Estimated by a model fitted to DFT

Within ML-estimated HSE06, a complex of the Na_i defect and the C interstitial at nearest-neighbour separation in C (Fd-3m) (remark: shallow levels aren't counted) is found to have a 0/-1 level, VBM-referenced of 3.5 eV.